Machine-learning estimates, not calculations

Q: What does surrogate r2SCAN+rVV10 give for cementite-type Cr3C (010) with a Heusler Co2FeSi (111) overlayer?
A: The work of interfacial separation is 6.04 J/m2.